ML-r2SCAN+U predicts that a neutral missing Hf atom (Va_{Hf}) in monoclinic HfVO₂ [C2/m, No. 12] (hafnium chemical potential at its upper limit) has a formation energy of 2.25 eV.
ML-r2SCAN+rVV10 predicts that monoclinic Bi₆CuHf₆S₁₉Cl₅ [P2₁/m, No. 11] has a shear modulus μ of 18.0 GPa.
ML-optB86b-vdW gives Pd2Pt [C2/m] a heat of formation of -0.02 eV atom⁻¹.
ML-DFT (r2SCAN) predicts that amorphous lanthanum titanium oxide (Ti/(La+Ti) = 0.13) (remark: a learned potential made the glass) has a DC dielectric constant of 26.0.
ML-r2SCAN+rVV10 gives P-3m1 La2O3(0001) on Cmcm Ba3VN3(001) (remark: this method failed a lab check) an interfacial work of separation of 0.95 J m⁻².
ML-r2SCAN+D4 gives the (100) surface of SrTm2S4 [Pnma] (remark: 4f levels left out) an ionisation energy of 4.99 eV.
ML-DFT (r2SCAN) gives trigonal Mg₂HgO₃ [P-3m1, No. 164] a mean κ_lat at 300 K with no phonon–isotope scattering (r2SCAN phonon BTE) of 9.8 W/(m K).
ML-r2SCAN+rVV10 gives a-Y–Hf–Se (24 at.% Y, 21 at.% Hf and 55 at.% Se) (remark: a learned potential made the glass) a Young modulus of 63 GPa.
ML-hybrid DFT (HSE06) gives triclinic CsRb₃Si₄F₂₀ [P-1, No. 2] a predicted bandgap of 9.58 eV.
ML-DFT (r2SCAN) gives monoclinic Ba₂GeO₄ [P2₁/m, No. 11] a CBM effective mass of 0.45 m0.
ML-DFT (r2SCAN) predicts that amorphous hafnium zirconium aluminum yttrium oxide (Zr/(Hf+Zr+Al+Y) = 0.18, Al/(Hf+Zr+Al+Y) = 0.12, Y/(Hf+Zr+Al+Y) = 0.07) (remark: a learned potential made the glass) has a DC dielectric constant of 19.0.
ML-r2SCAN+D4 gives triclinic MgScGaPb₂S₉ [P-1, No. 2] a predicted bandgap of 1.49 eV.
ML-r2SCAN+rVV10 predicts that Ni(111) on HfN(001) (rock salt structure) (remark: this method failed a lab check) has an interfacial work of separation of 3.69 J m⁻².
ML-r2SCAN+rVV10 with HSE06 band edges gives Sb(0001) on WO3(001) (monoclinic tungsten trioxide structure) a Schottky barrier Φn of 0.36 eV.
ML-r2SCAN with hybrid band edges predicts that amorphous Pr0.7Be0.3O1.35 on monolayer WS2 (remark: a learned potential made the glass; this method failed a lab check; 4f levels left out) has a barrier height for electrons going from WS₂ to Pr₀.₇Be₀.₃O₁.₃₅ of 3.38 eV.
ML-r2SCAN+rVV10 predicts that orthorhombic Y₂SnTe₄ [Pnma, No. 62] has a predicted bandgap of 1.11 eV.
ML-r2SCAN+rVV10 gives 2L-LuSe (remark: this method failed a lab check) a work of adhesion of 0.404 J m⁻².
an ML model of a dielectric-dependent hybrid + spin-orbit coupling predicts that the BiScO₃/KNbO₃ heterojunction, pseudomorphic on SrZr₀.₂₅Ti₀.₇₅O₃(001) (remark: this method failed a lab check) has a barrier height for holes going from BiScO₃ to KNbO₃ of 0.72 eV.
ML-hybrid DFT (HSE06) predicts that Se on P's site in ZnP4 [P41212] (remark: further charges may be stable) has an E(+1/0) - E_VBM of 1.22 eV.
ML-r2SCAN+rVV10 predicts that hexagonal Ta₂GaC(0001) on a β-Lu₂Si₂O₇(110) substrate (remark: this method failed a lab check) has an interfacial work of separation of 1.62 J m⁻².
ML-DFT (r2SCAN) predicts that hexagonal Y₆In₇Si₂Au₂ [P-6m2, No. 187] has a shear modulus μ of 41.7 GPa.
ML-r2SCAN+rVV10 with HSE06 band edges predicts that Li at the Zn position (Li_{Zn}) in monoclinic AgZnInTe₃ [Cm, No. 8] (remark: further charges may be stable) has an E(0/-1) - E_VBM of 0.03 eV.
ML-DFT (r2SCAN) gives Pt2NiAs2 [C2/m] a Drude plasma energy ħΩ_p of 4.65 eV.
ML-DFT (r2SCAN) gives orthorhombic Gd₃Si₃Bi₅O₁₈ [Pnnm, No. 58] a heat of formation of -2.54 eV atom⁻¹.